Output of a DFT surrogate for real and hypothetical materials (not first-principles results).

- CsAsSeS₅ (space group Pmn2₁), Se diffusion via vacancies, ion charge: 2, path: the easiest: ML-HSE06 on a learned potential's paths diffusion energy barrier 0.82 eV
- Al10SiBi2Rh2 (space group I-4m2), Al migration by the interstitial mechanism, path: the easiest: ML-r2SCAN on a learned potential's paths diffusion energy barrier 0.61 eV
- CuGaO2 (space group R-3m), Cu migration by the vacancy mechanism, charge: 1, path: the easiest: ML-HSE06 on a learned potential's paths diffusion energy barrier 0.95 eV
- AgAlSe₂ (space group I4̄2d), Ag hopping between interstitial positions, ion charge: 1, path: the easiest: ML-r2SCAN on a learned potential's paths diffusion energy barrier 0.03 eV
- anti-ReO3 Cu₃N, Cu diffusion via vacancies, ion charge: 1, path: the easiest: ML-HSE06 on a learned potential's paths diffusion energy barrier 0.69 eV
- SrV₂O₆ (space group C2/m), Sr diffusion via vacancies, ion charge: 2, path: the easiest: ML-r2SCAN on a learned potential's paths diffusion energy barrier 1.29 eV
- NbB (space group Cmcm), B diffusion via vacancies, path: the easiest: ML-r2SCAN on a learned potential's paths diffusion energy barrier 1.61 eV
- tephroite (Mn₂SiO₄), Mn diffusion via vacancies, ion charge: 2, path: the easiest: ML-HSE06 on a learned potential's paths diffusion energy barrier 0.76 eV